Approximate values from a learned model for known or invented materials (not simulated directly):

With ML-DFT (r2SCAN), we obtain for Er<sub>2</sub>Ir<sub>4</sub>CuGe<sub>3</sub> (erbium iridium copper germanide) in P-4m2, tetragonal a ρλ product along the best axis of 14.8 ×10⁻¹⁶ Ω m².
With ML-DFT (r2SCAN), we obtain for Y<sub>8</sub>PtSe<sub>4</sub>S<sub>3</sub> in R-3m, rhombohedral a ρλ product along the best axis of 28.7 ×10⁻¹⁶ Ω m².
Calculations on Pd<sub>2</sub>RhTe<sub>2</sub> (palladium rhodium telluride) in Ibam, orthorhombic with ML-DFT (r2SCAN) yield a ρλ product along the best axis of 17.7 ×10⁻¹⁶ Ω m².
Calculations on Zr<sub>3</sub>MnSi<sub>2</sub> (zirconium manganese silicide) in Pnma, orthorhombic with ML-DFT (r2SCAN) yield a ρλ product along the best axis of 25.5 ×10⁻¹⁶ Ω m².